Machine-learning estimates for known or invented materials

ML-r²SCAN with HSE06's shift run on amorphous Nb57Pb43 oxynitride with 26% N (remark: a learned potential made the glass; this method failed a lab check) finished: predicted Tauc optical gap = 3.08 eV
ML-r²SCAN with HSE06's shift run on melt-quenched amorphous Ti25Ge14Sb34Se27 (remark: a learned potential made the glass; this method failed a lab check) finished: predicted Tauc optical gap = 1.13 eV
ML-r²SCAN with HSE06's shift run on melt-quenched amorphous Ag27Ge40Te33 (remark: a learned potential made the glass; this method failed a lab check) finished: predicted Tauc optical gap = 0.27 eV
ML-r²SCAN with HSE06's shift run on amorphous Al37Sr39Se24 (remark: a learned potential made the glass; this method failed a lab check) finished: predicted Tauc optical gap = 2.15 eV
ML-r²SCAN with HSE06's shift run on amorphous Ti67Nb33 oxide (remark: a learned potential made the glass; this method failed a lab check) finished: predicted Tauc optical gap = 4.04 eV
ML-r²SCAN with HSE06's shift run on melt-quenched amorphous Ga18Ge25Te13Se44 (remark: a learned potential made the glass; this method failed a lab check) finished: predicted Tauc optical gap = 1.08 eV
ML-r²SCAN with HSE06's shift run on amorphous Cu68Zr26Al6 oxide (remark: a learned potential made the glass; this method failed a lab check) finished: predicted Tauc optical gap = 3.72 eV
ML-r²SCAN with HSE06's shift run on melt-quenched amorphous Si0.71Zr0.23Ca0.06O1.293N0.431 (remark: a learned potential made the glass; this method failed a lab check) finished: predicted Tauc optical gap = 4.27 eV
ML-r²SCAN with HSE06's shift run on melt-quenched amorphous 59SrO·24HfO2·17MgO (remark: a learned potential made the glass; this method failed a lab check) finished: predicted Tauc optical gap = 4.70 eV
ML-r²SCAN with HSE06's shift run on melt-quenched amorphous 84.1SnO2·9.2WO3·2.6Al2O3·4.1CaO (remark: a learned potential made the glass; this method failed a lab check) finished: predicted Tauc optical gap = 2.91 eV
ML-r²SCAN with HSE06's shift run on melt-quenched amorphous 85HfO2·15SiO2 (remark: a learned potential made the glass; this method failed a lab check) finished: predicted Tauc optical gap = 5.61 eV
ML-r²SCAN with HSE06's shift run on amorphous Ga77Mo23 oxide (remark: a learned potential made the glass; this method failed a lab check) finished: predicted Tauc optical gap = 3.93 eV